ML estimates for real and hypothetical materials (not calculations):

| Crystal | Method | Mass density [g/cm^3] |
|---|---|---|
| melt-quenched amorphous Si0.67Al0.27Ta0.06Ox | an ML model of a learned potential | 2.61 |
| amorphous Ge21Sb14S65 | an ML model of a learned potential | 3.00 |
| amorphous Sc52Ga48 oxynitride with 11% N | an ML model of a learned potential | 4.14 |
| melt-quenched amorphous Si0.61Al0.23Ti0.16Ox | an ML model of a learned potential | 2.43 |
| melt-quenched amorphous silicon strontium yttrium oxynitride (Si0.57Sr0.37Y0.06O1.328N0.181) | an ML model of a learned potential | 3.48 |
| amorphous La65As35 oxide | an ML model of a learned potential | 5.44 |
| amorphous As56Se44 | an ML model of a learned potential | 4.30 |
| melt-quenched amorphous Sr0.66Si0.24Ta0.1Ox | an ML model of a learned potential | 4.50 |
| amorphous As29Ge18Se39Te14 | an ML model of a learned potential | 4.46 |
| melt-quenched amorphous silicon lanthanum titanium oxynitride (Si0.6La0.32Ti0.08O1.018N0.548) | an ML model of a learned potential | 4.18 |
| melt-quenched amorphous Si0.74Al0.17Sc0.09Ox | an ML model of a learned potential | 2.35 |
| amorphous Sb85Sc11Y4 oxide | an ML model of a learned potential | 4.38 |
| amorphous Si35Se16S49 | an ML model of a learned potential | 1.98 |
| melt-quenched amorphous S0.39Ge0.31As0.3 | an ML model of a learned potential | 3.68 |
| melt-quenched amorphous silicon lanthanum tantalum yttrium oxynitride (Si0.46La0.3Ta0.17Y0.07O1.382N0.345) | an ML model of a learned potential | 5.11 |
| melt-quenched amorphous silicon yttrium oxynitride (Si0.94Y0.06O1.689N0.188) | an ML model of a learned potential | 2.47 |
| amorphous Sb80Al20 oxide | an ML model of a learned potential | 4.23 |
| melt-quenched amorphous Si0.78La0.22Ox | an ML model of a learned potential | 3.13 |
| amorphous Si46Al36Y18 oxynitride with 32% N | an ML model of a learned potential | 3.32 |
| amorphous Se57Y32Mg11 oxide | an ML model of a learned potential | 4.07 |
| melt-quenched amorphous Si0.65Al0.22La0.13Ox | an ML model of a learned potential | 2.87 |
| melt-quenched amorphous Y0.44Si0.38Sc0.18Ox | an ML model of a learned potential | 3.97 |
| amorphous Si69Zn31 oxide | an ML model of a learned potential | 2.63 |
| melt-quenched amorphous Te0.45S0.43Ge0.12 | an ML model of a learned potential | 4.22 |